{"formula": "niobium aluminum silicon oxynitride glass (Al/(Nb+Al+Si) = 0.33, Si/(Nb+Al+Si) = 0.29, N/(N+O) = 0.4)", "xc": "ML-r2SCAN meta-GGA", "remark": "a learned potential made the glass", "estimated gap with tail states [eV]": 2.17}
{"formula": "Se0.4Ge0.32Si0.15S0.13 glass", "xc": "ML-HSE06 hybrid DFT", "remark": "a learned potential made the glass", "estimated gap without tail states [eV]": 2.21}
{"formula": "Se0.51S0.23Sb0.16Ge0.1 glass", "xc": "ML-HSE06 hybrid DFT", "remark": "a learned potential made the glass", "estimated gap without tail states [eV]": 2.05}
{"formula": "S0.65Si0.19Te0.16 glass", "xc": "ML-r2SCAN+D3", "remark": "a learned potential made the glass", "estimated gap without tail states [eV]": 1.82}
{"formula": "Se0.55As0.29Ge0.16 glass", "xc": "ML-HSE06 hybrid DFT", "remark": "a learned potential made the glass", "estimated gap without tail states [eV]": 2.24}
{"formula": "Si0.71Ti0.22Mg0.07O1.93 glass", "xc": "ML-r2SCAN meta-GGA", "remark": "a learned potential made the glass", "estimated gap with tail states [eV]": 3.23}
{"formula": "silicon aluminum lanthanum oxynitride glass (Al/(Si+Al+La) = 0.17, La/(Si+Al+La) = 0.07, N/(N+O) = 0.22)", "xc": "ML-HSE06 hybrid DFT", "remark": "a learned potential made the glass", "estimated gap with tail states [eV]": 4.68}
{"formula": "La0.5Sc0.29Si0.21O1.6 glass", "xc": "ML-r2SCAN meta-GGA", "remark": "a learned potential made the glass", "estimated gap with tail states [eV]": 4.22}
{"formula": "silicon magnesium lanthanum oxynitride glass (Mg/(Si+Mg+La) = 0.44, La/(Si+Mg+La) = 0.11, N/(N+O) = 0.39)", "xc": "ML-HSE06 hybrid DFT", "remark": "a learned potential made the glass", "estimated gap with tail states [eV]": 4.00}
{"formula": "Te0.76Si0.1Ge0.09Sb0.05 glass", "xc": "ML-HSE06 hybrid DFT", "remark": "a learned potential made the glass", "estimated gap without tail states [eV]": 1.33}
{"formula": "Al0.52La0.25Ta0.23O1.73 glass", "xc": "ML-r2SCAN meta-GGA", "remark": "a learned potential made the glass", "estimated gap with tail states [eV]": 4.11}
{"formula": "silicon yttrium lanthanum oxynitride glass (Y/(Si+Y+La) = 0.37, La/(Si+Y+La) = 0.16, N/(N+O) = 0.18)", "xc": "ML-HSE06 hybrid DFT", "remark": "a learned potential made the glass", "estimated gap with tail states [eV]": 4.58}
{"formula": "silicon lanthanum oxynitride glass (La/(Si+La) = 0.4, N/(N+O) = 0.2)", "xc": "ML-r2SCAN meta-GGA", "remark": "a learned potential made the glass", "estimated gap with tail states [eV]": 3.53}
{"formula": "Al0.53Ta0.47O1.97 glass", "xc": "ML-r2SCAN meta-GGA", "remark": "a learned potential made the glass", "estimated gap with tail states [eV]": 3.78}
{"formula": "amorphous As32Si13Se30Te25", "xc": "ML-HSE06 hybrid DFT", "remark": "a learned potential made the glass", "estimated gap without tail states [eV]": 1.91}
{"formula": "Te0.41Ge0.24As0.19Se0.09Si0.07 glass", "xc": "ML-HSE06 hybrid DFT", "remark": "a learned potential made the glass", "estimated gap without tail states [eV]": 1.47}